Under ambient conditions, Ga6K2Ge3Te2S6 has an ML-estimated fundamental gap of 1.52 electron-volts.
Under ambient conditions, orthorhombic B0.2O0.8 [Pnnm, No. 58] has an ML-estimated fundamental gap of 6.51 electron-volts.
Under ambient conditions, Al1.6Ga0.4Ru has an ML-estimated fundamental gap of 0.42 electron-volts.
Under ambient conditions, AsLiCl2O8 has an ML-estimated fundamental gap of 5.52 electron-volts.
Under ambient conditions, HgH10B0.15C3.85S2 has an ML-estimated fundamental gap of 3.19 electron-volts.
Under ambient conditions, CaNaSb has an ML-estimated fundamental gap of 1.47 electron-volts.
Under ambient conditions, GdAg3S3 has an ML-estimated fundamental gap of 1.29 electron-volts.
Under ambient conditions, GaO7C3S2 has an ML-estimated fundamental gap of 3.83 electron-volts.